Approximate values from a learned model for known or invented materials

With ML-r2SCAN with HSE06 band edges, we obtain for a Ba atom occupying a Rb lattice site in orthorhombic RbOH·H2O (Cmc2_1, #36) (remark: further charges may be stable) a transition level above valence band (+1/0) of 6.06 eV. With ML-r2SCAN, we obtain for orthorhombic GeNiSbS3 (P2_12_12_1, #19) an electronic permittivity by r2SCAN of 14.2. With ML-HSE06+SOC, we obtain for the GaAs1−xPx (x = 0.75)/AlAs0.125P0.4375Sb0.4375 heterojunction on Hg0.25Mg0.75S(110) (remark: this method failed a lab check) a hole barrier from the first layer into the second of -0.12 eV. With ML-r2SCAN, we obtain for rhombohedral Ca3Ni2Pd7 (R-3m, #166) a plasma frequency of 2.97 eV.